Output of a DFT surrogate for known or invented materials (not simulated directly).

RaCu₂(BO₃)₂ (I4̄2m, tetragonal)
functional: ML-HSE06
normal-incidence reflectivity from ε∞: 0.07

Mn₂Zn₂Sb₄O₁₁ (P4̄m2, tetragonal)
functional: ML-r2SCAN+U and HSE06
normal-incidence reflectivity from ε∞: 0.12

InSeF (P2/m, monoclinic)
functional: ML-HSE06
normal-incidence reflectivity from ε∞: 0.14

RbZrCuAg₃PS₇ (Pm, monoclinic)
functional: ML-r2SCAN
normal-incidence reflectivity from ε∞: 0.19